Estimates, from a fitted model

Columns: ML-estimated volume per atom [Å³]; ML-estimated enthalpy of formation [eV atom⁻¹]
Th11Fe12C18: 14.23 -0.41
ThH6Ni4S5: 12.36 -0.57
MnNp2N3: 12.82 -1.37
Sr3U2As4S19: 25.0 -0.97
UB2Rh2: 13.50 -0.61
GdU4S5O4: 17.88 -2.79
ThSnPd: 24.5 -0.94
Zr0.94U0.06S2: 22.6 -1.79
U3Fe2Se9F16: 19.61 -2.24
U3N2: 16.33 -1.04
Pu3CuSi5H6AuO: 13.63 -0.62
CsNpB5O11F: 13.28 -2.80
UAs13: 21.9 -0.17
UInRh: 21.0 -0.52
UAsRu4N2O6: 11.77 -1.26
Pu2TeCl2: 27.6 -2.02